Surrogate-model predictions

Calculations on N migration by the vacancy mechanism in SiC (F-43m) (3C, on Si's site, paired with a vacancy of Si, charge -1) with ML-r2SCAN yield a migration barrier of 5.79 eV.

Calculations on Mo interstitial migration in θ-alumina (singly positive) with ML-estimated r2SCAN yield a migration barrier of 0.54 eV.